Estimates for ideal, clean interfaces

[ML-estimated r2SCAN+rVV10] Pa-3 RuS2(100) on Pm-3m CsPbCl3(100): work of separation = 0.67 J/m²
[ML-estimated r2SCAN+rVV10] W(110)/B-terminated AlB2(0001) (aluminium diboride type) interface (remark: this method has passed no lab check, and failed one on pairs that react): work of separation = 5.14 J/m²
[ML-estimated r2SCAN+rVV10] R-3m As(0001) with an I4/mcm Zr2Si(101) overlayer: work of separation = 2.35 J/m²
[ML-estimated r2SCAN+rVV10] Fm-3m HfC(100) with a Cmcm ZrSi2(010) overlayer: work of separation = 2.49 J/m²